Machine-learning estimates, not calculations

{"compound": "Pd(100) with a Tl(10-11) overlayer", "method": "ML-r2SCAN+rVV10", "work of separation (WoS) [J m⁻²]": 2.78}
{"compound": "In(110) with an Ir₃Si(001) overlayer", "method": "ML-r2SCAN+rVV10", "work of separation (WoS) [J m⁻²]": 3.4}
{"compound": "P-4m2 InGaAs2(100) [zincblende (110)] on P63/mmc AgAlO2(10-10)", "method": "ML-r2SCAN+rVV10", "work of separation (WoS) [J m⁻²]": 0.68}
{"compound": "Na₂PtO₂(001) with an InSb(100) overlayer", "method": "ML-r2SCAN+rVV10", "work of separation (WoS) [J m⁻²]": 0.65}